# Machine-learning estimates (not first-principles results)

2L-CrPS4
functional: ML-r²SCAN+rVV10
remark: this method failed a lab check
work of separation: 0.25 J/m²

KAu2Zn2(301) in I4/mmm, #139
functional: ML-RPBE
RPBE adsorption energy of COOH: -0.4 eV

In0.1875Al0.3125Ga0.5As/Al0.875Ga0.125As on GaAs(001)
functional: ML-HSE06 + spin-orbit coupling
remark: this method failed a lab check
conduction band offset of Al0.875Ga0.125As with respect to In0.1875Al0.3125Ga0.5As: 0.0 eV

NbNiZn in I4mm, #107
functional: ML-r2SCAN meta-GGA
plasma frequency ω_p: 5.3 eV

YMgAl4Ga2Ni5Sn5 in P4/mmm, (101) surface
functional: ML-r2SCAN meta-GGA
work function Φ: 4.2 eV

film of YIn3 on AlGaAs2(001)
functional: ML-r²SCAN with HSE06 band edges
remark: this method failed a lab check
Schottky barrier to the conduction band: 0.6 eV

melt-quenched amorphous Zr-Y-Ga (34 at.% Y and 26 at.% Ga, balance Zr)
functional: ML-r2SCAN meta-GGA
remark: a learned potential made the glass
density: 5.7 g cm⁻³

film of TiPdGe on AlGaN2(10-10)
functional: ML-r2SCAN meta-GGA
interface energy per unit area: 0.7 J/m²